These calculated values have been blurred a little, so none is exact

According to approximate r2SCAN, interstitially diffusing H in WC-type TaN has a migration barrier (along [0 0 1]) of 1.84 eV. According to approximate HSE06, interstitial Cr carrying total charge 0 in BN (F-43m) (zinc-blende) (remark: At the highest saddle the closed shell isn't the lowest electronic state) has a kinetic barrier to long-range diffusion (in all three dimensions) of 4.24 eV.